Output of a DFT surrogate for materials that may not exist (not first-principles results).

| Compound | Symmetry | Theory | Remark | Result |
|---|---|---|---|---|
| interface of In₀.₁₂₅Al₀.₃₁₂₅Ga₀.₅₆₂₅Sb with MgSe grown on InP(001) | - | ML-HSE06 + spin-orbit coupling | this method failed a lab check | valence band step from MgSe to In₀.₁₂₅Al₀.₃₁₂₅Ga₀.₅₆₂₅Sb 2.54 eV |
| Al3Si11P4 | Pmm2 | ML-HSE06 | - | estimated bandgap 0.57 eV |
| PtIn₂–ZnO(101̄0) interface | - | ML-r²SCAN with HSE06 band edges | this method failed a lab check | E_c − E_F at the interface 0.08 eV |
| amorphous Si-Zn-B-O-N (cation ratio Si:Zn:B = 79:12:9, N/(N+O) = 0.55) | - | ML-r²SCAN+rVV10 | a learned potential made the glass | formation energy relative to the pure elements -1.72 eV atom⁻¹ |